Compound & Symmetry & Case & Theory & Remark & Result \\
\hline
δ-NbN(100)/HoAuSn(100) junction & - & - & ML-r2SCAN+rVV10 & this method failed a lab check & work per unit area to separate the interface into two free surfaces 1.5 J/m² \\
a-HfO$_2$-MgO-SiO$_2$-Ta$_2$O$_5$ (29 mol% MgO, 20.7 mol% SiO$_2$ and 3.6 mol% Ta$_2$O$_5$, balance HfO$_2$) & - & - & ML-r2SCAN meta-GGA & a learned potential made the glass & ε(0) 13 \\
HfPdSn(100) on a MgO(100) substrate & - & - & ML-r2SCAN+rVV10 with HSE06 band edges & - & valence-band offset (HfPdSn minus MgO) 2.9 eV \\
SrNi2P2 & I4/mmm & neutral Ni vacancy, Ni-rich & ML-r2SCAN meta-GGA & - & defect formation enthalpy ΔH$_f$ 1.1 eV \\